| Crystal | Space group | Method | Result |
|---|---|---|---|
| 1L-SnO/Mo (111) | - | ML-r2SCAN+rVV10 | unrelaxed work of separation 1.83 J/m² |
| RbAg3S2 | C2/m | ML-r2SCAN | formation energy -0.51 eV per atom |